| formula | symmetry | case | method | remark | result |
|---|---|---|---|---|---|
| In0.75Ga0.25As/InSb on InP(001) | - | - | ML-HSE06 + SOC | this method failed a lab check | electron barrier from the first layer into the second 0.5 eV |
| cubic PrSiB3 | Pm-3m | - | ML-r2SCAN | - | shear modulus 103 GPa |
| monoclinic K3Ni2NbO6 | C2/m | (1 0 0) surface plane | ML-r2SCAN+U | - | surface energy 0.5 J/m2 |
| monolayer InSe on ZrN(100) | - | - | ML-r2SCAN+rVV10 with HSE06 band edges | this method failed a lab check | electron barrier 0.3 eV |
| NiAl(110) on TaSi2(10−11) (C40 structure) | - | - | ML-r2SCAN+rVV10 | this method failed a lab check | work of separation 3.0 J/m² |
| orthorhombic Y3InS2 | Immm | - | ML-HSE06 | - | estimated band gap 0.0 eV |
| triclinic Zr3TeO8 | P1 | - | ML-r2SCAN | - | mean linear thermal expansion at 300 K 7 ppm/K |
| trigonal La2Ti3O9 | P-3c1 | - | ML-r2SCAN | - | static dielectric constant 128 |
| a-Nb0.48Ga0.43Ti0.09O2.02 | - | - | ML-r2SCAN+rVV10 | a learned potential made the glass | density 4.5 g/cm³ |
| gallium antimonide/In0.5Ga0.5As0.5625Sb0.4375 interface, (001) orientation, at the in-plane lattice constant of InP | - | - | ML-HSE06 + SOC | this method failed a lab check | electron barrier from the first layer into the second -0.6 eV |
| Cl solute in Mo at 750 K | - | - | ML-r2SCAN | - | free energy of segregation to grain boundaries -2.2 eV |
| orthorhombic CaGaAlO4 | Imma | point defect Ca_Al, at the allowed chemical potentials that minimize its formation energy | ML-r2SCAN with HSE06 band edges | further charges may be stable | formation energy with Fermi level in mid gap 0.9 eV |
| tetragonal Li2CdSnTe4 | I-42m | point defect V_Cd | ML-r2SCAN with HSE06 band edges | further charges may be stable | transition level above valence band (0/-1) 0.6 eV |
| amorphous Si40Al38La22 oxynitride with 39% N | - | - | an ML model of a learned potential | - | density 3.9 g/cm³ |
| CaTiO3 | R-3 | (10-14) surface | ML-r2SCAN | - | surface energy 0.9 J/m2 |
| In0.8125Ga0.1875As/AlAs0.6875Sb0.3125 interface, (001) orientation, at the in-plane lattice constant of GaAs | - | - | ML-HSE06 + SOC | this method failed a lab check | electron barrier from the first layer into the second 0.6 eV |
| a-Ti0.68Bi0.16Nb0.11Al0.05O1.95 | - | - | ML-r2SCAN+rVV10 | a learned potential made the glass | density 5.0 g/cm³ |
| monoclinic KSb | P2_1/c | - | ML-HSE06 | - | electronic permittivity 7.0 |
| Fm-3m CaS(100) on P3221 SiO2(10-10) | - | - | ML-r2SCAN+rVV10 with HSE06 band edges | - | valence offset (film less substrate) 2.4 eV |
| Fe2Rh | Cmcm | (010) surface | an ML model of the study of adsorption in HSE06 (starting from r2SCAN's structures) | - | adsorption energy of O by HSE06 -0.3 eV |
| orthorhombic Ca2CdP2 | Cmc2_1 | - | ML-r2SCAN | - | electronic permittivity by r2SCAN 8 |
| C2/m TiO(001) on F-43m SiC(110) | - | - | ML-r2SCAN+rVV10 | this method failed a lab check | work of separation 3.0 J/m² |
| orthorhombic TaV4Ge6N | Pca2_1 | (0 0 1) surface plane | ML-r2SCAN | - | surface energy 1.4 J/m2 |
| triclinic C12H14Bi2O4S | P-1 | - | ML-r2SCAN+rVV10 | - | hole mass 5 m_e |
| Y2CoSi | Amm2 | - | ML-r2SCAN | - | estimated band gap 0.0 eV |
| monoclinic C8H16BrCoN4O5 | P2_1/m | - | ML-r2SCAN+rVV10 | without LO-TO splitting | highest zone-center phonon frequency 3575 cm-1 |
| orthorhombic Na2Sc2TiGeO8 | Pnma | - | ML-r2SCAN | - | static dielectric constant 14 |
| I4/mmm tin(IV) fluoride (001)/I4/mmm Ca4As2O (001) junction | - | - | ML-r2SCAN+rVV10 with HSE06 band edges | - | valence offset (film less substrate) -5.5 eV |
| NaP | P212121 | O on P's site | ML-HSE06 | further charges may be stable | transition level above valence band (+1/0) 0.4 eV |
| LaRuAlGe2 | I-4m2 | - | ML-r2SCAN | - | shear modulus 55 GPa |
| Ag(001) on InTaO4(−111) (wolframite structure) | - | - | ML-r2SCAN+rVV10 | this method failed a lab check | work of separation 0.9 J/m² |
| monolayer ZrS2 on ZrSiTe | - | - | ML-r2SCAN+rVV10 | - | unrelaxed work of separation 0.3 J/m² |